Ca2V2O7 [C2/m] by ML-DFT-HSE06 → estimated energy gap 4.8 eV
Rb5Nb2S4Cl9 [R-3m] by ML-DFT-HSE06 → estimated energy gap 2.6 eV
BaMgZnPd2O7 [C2/m] by ML-DFT-HSE06 → estimated energy gap 3.0 eV
C4H12BrP [P6_3mc] by ML-DFT-HSE06 → estimated energy gap 6.0 eV
C7H6N2O2Ir [Pna21] by ML-DFT-HSE06 → estimated energy gap 2.7 eV
Mg2ZnCd2Se5 [I-4m2] by ML-DD-r²SCANH with spin-orbit coupling → estimated energy gap 2.8 eV
Si4H10N2 [P2_1/c] by ML-DFT-HSE06 → estimated energy gap 5.9 eV
Sr4CaAu2O8 [I4/mmm] by ML-DD-r²SCANH with spin-orbit coupling → estimated energy gap 3.7 eV
Ti4TaNbO13 [P2/m] by ML-GW (G₀W₀@r²SCAN) → estimated energy gap 3.5 eV
Zn30In6SnSe22S19 [R-3] by ML-DFT-HSE06 → estimated energy gap 1.8 eV
LiCuI3Br3 [R-3] by ML-DFT-HSE06 → estimated energy gap 1.1 eV
Na3Zn2Ga3Te2Se6 [P2] by ML-DFT-HSE06 → estimated energy gap 2.4 eV